Learned estimates of DFT results

1. Ba5Nd3F19 (No. 160), (11-20) face, from the bulk band edges: ML-DFT-HSE06 (remark: 4f levels left out) CBM depth below vacuum -0.23 eV
2. Al6Fe11Pt10Au (No. 123): ML-DFT-r2SCAN spin wave (SW) bandwidth WSW 314 meV
3. Sc6CS3 (P21/c): ML-DFT-r2SCAN crystal density 3.46 g/cm3
4. Ca2IrPd3Ga4 (No. 115): ML-DFT-r2SCAN estimated energy gap including spin-orbit interaction 0.00 eV
5. La5Ge2Bi2 (No. 38): ML-r2SCAN+rVV10 crystal density 7.30 g/cm3
6. Nb4WSe10 (No. 63): ML-r2SCAN+rVV10 energy width ΔE of the hyperbolic window 0.019 eV
7. CaSb3Cl11 (Pnnm): ML-r2SCAN and r2SCAN+rVV10 normal-incidence reflectivity from ε∞ 0.099
8. KW2SbO8 (No. 2): ML-r2SCAN shifted to the HSE06 gap estimated blueshift of the absorption onset from the bandgap 0.134 eV